Estimates for ideal, clean interfaces

At the estimated r²SCAN+rVV10 level, I4/mcm Pt3Ge(101) on P63/mmc Ti2GaN(0001) shows a work of separation of 5.24 J/m2. According to estimated r²SCAN+rVV10, NbAs₂(101̄) on a BAs(111)A substrate (remark: this method failed a lab check: work of separation) has a work of separation of 1.47 J/m2. According to estimated r²SCAN+rVV10, NbPd₃(001) on a NaYS₂(101̄1) substrate (remark: this method failed a lab check: work of separation) has a work of separation of 1.46 J/m2. According to estimated r²SCAN+rVV10, MoC(101̄0) on an YF₃(010) substrate (remark: this method failed a lab check: work of separation) has a work of separation of 0.3 J/m2. According to estimated r²SCAN+rVV10, Fm-3m VN(100) on I-42d MgSiAs2(001) (remark: this method failed a lab check: work of separation) has a work of separation of 1.14 J/m2. At the estimated r²SCAN+rVV10 level, Hf₂Si(001) on a Co₂B(101) substrate shows a work of separation of 4.9 J/m2. According to estimated r²SCAN+rVV10, ThP(100) on a TmMg(100) substrate has a work of separation of 1.94 J/m2. According to estimated r²SCAN+rVV10, Bi₂GeTe₄(0001) on a NaLuS₂(0001) substrate has a work of separation of 0.33 J/m2. At the estimated r²SCAN+rVV10 level, MgCu₂(110) on a LaNi₂(110) substrate shows a work of separation of 3.16 J/m2. According to estimated r²SCAN+rVV10, CuAu(101)/CaCO₃(101̄4) (remark: this method failed a lab check: a work of adhesion's change between two substrates) has a work of separation of 0.64 J/m2. At the estimated r²SCAN+rVV10 level, TiAl(101) on a HoS(100) substrate shows a work of separation of 1.68 J/m2. According to estimated r²SCAN+rVV10, Pnma IrGe(011) on Pm-3m TbHg(100) has a work of separation of 3.52 J/m2. At the estimated r²SCAN+rVV10 level, C2/m TaSb2(20-1) on Pm-3m ErMg(100) shows a work of separation of 2.6 J/m2. According to estimated r²SCAN+rVV10, Sr(111) on Li3PO4(010) (lithiophosphate structure) (remark: this method failed a lab check: a work of adhesion's change between two substrates) has a work of separation of 0.44 J/m2. At the estimated r²SCAN+rVV10 level, Fm-3m NbC(100) on P63/m Ba4Ta2O9(10-10) (remark: this method failed a lab check: work of separation) shows a work of separation of 0.5 J/m2. According to estimated r²SCAN+rVV10, TiAlN₂(001) [rock salt (100)] on a Rb₂CaH₄(001) substrate (remark: this method failed a lab check: work of separation) has a work of separation of 0.56 J/m2.